Estimates from a network trained on simulations for known or invented materials (not first-principles results).

[ML-DFT (r2SCAN)] CsH12C21NO7 (I2_13): static dielectric constant κ = 4.1
[ML-DFT (r2SCAN)] BaSiBO4F (Cc): static dielectric constant κ = 8
[ML-DFT (r2SCAN)] Zn2NCl (Pna2_1): static dielectric constant κ = 13
[ML-r²SCAN and r²SCAN+rVV10] NaYCl4 (Pbcn): static dielectric constant κ = 6.4
[ML-r²SCAN+U, with HSE06's ε∞] Mg3CrAs4O16 (C2): static dielectric constant κ = 9
[ML-DFT (r2SCAN)] BaRa2Tc6O24 (Pna2_1): static dielectric constant κ = 7
[ML-r²SCAN and r²SCAN+rVV10] Ba(H2PO4)2·H2O (P-1): static dielectric constant κ = 6.3
[ML-PBEsol+U] AgWO4 (P-1): static dielectric constant κ = 20
[ML-r²SCAN and r²SCAN+rVV10] Ta3Ag9Te4S8 (Pbcm): static dielectric constant κ = 8
[ML-DFT (r2SCAN)] potassium aluminum tetrafluoride (KAlF4) (P-62m): static dielectric constant κ = 5.6
[ML-DFT (r2SCAN)] RbBiW2O8 (C2/c): static dielectric constant κ = 28
[ML-r²SCANh] ScGa3O6 (Pna21): static dielectric constant κ = 16
[ML-DFT (r2SCAN)] Li4PH (I4_1/a): static dielectric constant κ = 15
[ML-DFT (r2SCAN)] Na2Ta2WS6 (Cmc21): static dielectric constant κ = 12
[ML-DFT (r2SCAN)] CaLa2RuO6 (P2_1/c): static dielectric constant κ = 22
[ML-DFT (r2SCAN)] CaSnSiO5 (C2/c): static dielectric constant κ = 15
[ML-DFT (r2SCAN)] hafnium oxysulfide (HfOS) (P6_3mc): static dielectric constant κ = 17
[ML-r²SCANh] Nd2TiVO6 (P2/c): static dielectric constant κ = 24
[ML-DFT (r2SCAN)] LiErS2 (R-3m): static dielectric constant κ = 18
[ML-r²SCAN+U, with HSE06's ε∞] AgAl(SO4)2 (C2/m): static dielectric constant κ = 7
[ML-r²SCAN+U, with HSE06's ε∞] strontium metaborate (SrB2O4) (Pnma): static dielectric constant κ = 7
[ML-r²SCAN and HSE06] GdMgAsO (P4/nmm): static dielectric constant κ = 20
[ML-r²SCAN+U and HSE06] Rb2Cd4Ni2Si4O15 (C2/c): static dielectric constant κ = 9
[ML-PBE0] Sr3BP3O12 (Ibca): static dielectric constant κ = 8